Estimates, from a fitted model

# ML-estimated Debye temperature [K]; ML-estimated formation enthalpy [eV per atom]; ML-estimated bulk modulus [gigapascals]; ML-estimated coefficient of thermal conductivity [W m⁻¹ K⁻¹]; ML-estimated highest phonon frequency ω_max [THz]
Os0.92Al0.08: 425 -0.10 380 47.9 8.32
Nd₃Pt: 155 -0.66 51 2.78 4.21
Sr2Ti2Sb2IF2: 209 -2.03 46 1.31 10.8
GdAl₂Co: 342 -0.52 90 15.1 10.3
LaZn₁.₅Pd₁.₅ (space group Cmcm, no. 63): 210 -0.67 80 17.0 5.58
YbHf4Se5: 266 -1.46 110 5.8 6.40
SmRhGe: 287 -0.97 110 8.8 6.78
Mg₂PdPt (space group P6₃/mmc, no. 194): 265 -0.77 120 116 8.45
TiCu2P4: 435 -0.48 110 3.91 13.2
Ce₂PNi: 241 -1.04 70 2.17 8.56
YBiC: 232 -0.41 72 12.0 29.1
Cs₀.₅Rb₁.₅O: 147 -1.19 23 1.10 7.48
BrO₁₂V₃Zn₅: 405 -2.09 100 1.94 27.1
Mn₃RhSi: 470 -0.35 130 9.0 11.8
EuNi₄As₂: 291 -0.62 110 9.3 8.58
Bi1.81Al0.19Pd: 150 -0.27 74 11.7 6.29
TmIr₅: 287 -0.30 250 24.3 6.82
RbGa₃H₁₂N₂: 253 -0.22 12 1.72 74.0
Mn3Ru2: 415 -0.10 160 17.6 8.27
TiNGe: 556 -1.05 160 23.1 16.6
SmRu₄As₁₂: 352 -0.48 130 3.18 9.13
ZnSb₂N₄: 344 0.23 90 6.9 25.8
BaCrSeAs₂: 234 -0.96 49 3.29 8.03
Rb₃Pr₃P₄Se₁₆: 173 -1.10 22 0.72 13.0
EuBi2: 140 -0.75 43 8.5 3.34
NdPt₃Ge (space group P4mm, no. 99): 232 -0.94 150 10.0 7.52
K₂Ti₂Sb₂O: 194 -1.23 40 1.79 15.9
Cs0.95Ni1.86S0.2Se1.8: 156 -0.67 29 2.75 9.23
Al₂VFe (space group Pm3̄m, no. 221): 535 -0.29 140 22.4 11.4
KCo₂Sb₂: 208 -0.24 40 11.7 8.07
Y0.99Er0.01Cl3: 197 -2.63 19 1.86 9.09
Ge₂Mn₂Au: 271 -0.12 90 9.7 8.34